However they are worded, all statements below give machine-learned estimates of the named method's results, not calculations or measurements. Some random noise has been added.

The surrogate r2SCAN number for the bulk-to-interface segregation energy of a substitutional Si atom sitting between the chromium film and the germanium (001) surface (remark: an idealized interface) is -0.1 eV.
The predicted minimum segregation energy (interface minus semiconductor interior, at the most favourable site) for As on a host lattice site at the boundary between silicon (111) and a film of Mo3Ga (relaxed from COD 4003990) (remark: an idealized interface), using surrogate r2SCAN, is about -0.93 eV.
In the surrogate r2SCAN description of a single B interstitial at the interface that silicon (110) forms with Mo3Ga (remark: an idealized interface), the interfacial dopant segregation energy is -3.44 eV.
The bulk-to-interface transfer energy (dopant energy at the best interface site minus that in the semiconductor) that surrogate r2SCAN assigns to the Ni_i defect at the silicon (001) face beneath a layer of HfGe (remark: an idealized interface) is about -2.9 eV.
The surrogate r2SCAN result for the segregation energy per atom (most stable interface position minus a position inside the semiconductor) of Se on the Si sublattice at the interface of SiGe (001) with an overlayer of beryllium (hcp) (remark: an idealized interface) is -2.1 eV.
Density functional theory with surrogate r2SCAN puts the energy of segregation (dopant at the optimal interface site minus dopant in the semiconductor) for interstitial Au at the silicon (110) face beneath a layer of hafnium digermanide (remark: an idealized interface) at -2.5 eV.
System: Ga substituting for Si at the pentatantalum trisilicide/silicon (111) interface (remark: an idealized interface); functional: surrogate r2SCAN; interfacial segregation energy: -1.1 eV.
With exchange and correlation described by surrogate r2SCAN, the minimum segregation energy (interface minus semiconductor interior, at the most favourable site) for cobalt monosilicide (FeSi type) on SiGe (001) with Se on a host lattice site at the interface (remark: an idealized interface) is -1.9 eV.
For the segregation energy for interstitial F sitting between the zirconium digermanide (C49) film and the silicon (001) surface (remark: an idealized interface), the surrogate r2SCAN value is about -1.8 eV.
What does surrogate r2SCAN give for the best-site segregation energy of the indium/silicon (110) heterointerface hosting a single Co interstitial (remark: an idealized interface)? -1.6 eV.
In the case of the Fe_i defect at the interface of silicon (001) with an overlayer of La5Si3 (remark: an idealized interface), the segregation energy per atom (most stable interface position minus a position inside the semiconductor) from surrogate r2SCAN is about -1.83 eV.
Next is the Sc_i defect at the interface of potassium on silicon (001) (remark: an idealized interface), where surrogate r2SCAN puts the bulk-to-interface segregation energy at about -1.4 eV.
In this work, the segregation energy (final minus initial energy as the dopant leaves the semiconductor interior for the best interface site) for a single Ga atom replacing Si in the interfacial region of TiAl2/silicon (111) (remark: an idealized interface) at the surrogate r2SCAN level is about -1.2 eV.
The surrogate r2SCAN data give the segregation energy (best interface site versus semiconductor bulk, negative values favour pile-up) for an interstitial Sc atom located at the SiGe (001)/Rh2Si (Co2Si type) boundary (remark: an idealized interface) as about -2.7 eV.
